## CaP (space group I4₁md)
ML-r²SCAN results
ν: 0.23

## SnAl₂OCl₆ (space group P2₁/c)
ML-r²SCAN+rVV10 results
ν: 0.27

## Ir₂PrB₂ (space group Fddd)
ML-r²SCAN results
ν: 0.37

## Y5Sc4Al4 (space group C2/m)
ML-r²SCAN results
ν: 0.27

## Pm₃Ge₄Pt₁₅Se₅ (space group P4/mmm)
ML-r²SCAN results
ν: 0.35

## ordered SnSe₀.₂S₀.₈ (space group I4mm)
ML-r²SCAN+rVV10 results
ν: 0.27

## ZrPd2Ga3 (space group P6/mmm)
ML-r²SCAN results
ν: 0.31

## Zr2Zn (space group P4/mmm)
ML-r²SCAN results
ν: 0.32

## YLuO₃ (space group P6₃cm)
ML-r²SCAN results
ν: 0.30

## Se₆Mg₂₃As (space group Fm3̄m)
ML-r²SCAN results
ν: 0.30

## MnPdGe (space group P4/nmm)
ML-r²SCAN results
ν: 0.37

## RuVY₃ (space group C2/m)
ML-r²SCAN results
ν: 0.30

## VNb₂Hf₅Sb₃Se (space group Pm)
ML-r²SCAN results
ν: 0.30

## V₃BiSr₄K₄O₁₆ (space group P1)
ML-r²SCAN+U results
ν: 0.30

## MnCoPt2F12 (space group P-1)
ML-r²SCAN+U results
ν: 0.27

## Nd₄ZrSc₃ (space group P4/mmm)
ML-r²SCAN results
ν: 0.27

## ordered ScHf₀.₅Zr₀.₅ (space group R3m)
ML-r²SCAN results
ν: 0.26

## Sr7ZrSi6O21 (space group R-3)
ML-r²SCAN results
ν: 0.28

## Ca3Sc2Si3 (space group P4mm)
ML-r²SCAN results
ν: 0.24

## Al₂Ca₃Si₃ (space group Cmcm)
ML-r²SCAN results
ν: 0.23

## GaNi₄Ca₂As₃ (space group P4̄m2)
ML-r²SCAN results
ν: 0.32

## CuY₂Si (space group P2₁/m)
ML-r²SCAN results
ν: 0.26

## Ta₃Ca₂Na₂O₁₀ (space group I4/mmm)
ML-r²SCAN results
ν: 0.30

## C₁₀H₁₀Br₂O₂ (space group Cc)
ML-r²SCAN+rVV10 results
ν: 0.31

## Pt6Cu2Al (space group P42/mnm)
ML-r²SCAN results
ν: 0.35

## C₁₆H₂₂Fe₃N₂O₂₀Sb₄ (space group P1̄)
ML-r²SCAN+rVV10 results
ν: 0.29

## RuCoFeNb (space group Pmmm)
ML-r²SCAN results
ν: 0.33

## BiHgAg₄₇In₂S₂₈ (space group R3)
ML-r²SCAN results
ν: 0.41

## ordered Ti₀.₇₅Zr₀.₂₅Pd (space group P3m1)
ML-r²SCAN results
ν: 0.38

## NdMn₂SbO₆ (space group P2₁/c)
ML-r²SCAN+U results
ν: 0.31

## Mg5Zr5Cu2 (space group C2/m)
ML-r²SCAN results
ν: 0.30

## BeHfSi (space group P6₃/mmc)
ML-r²SCAN results
ν: 0.17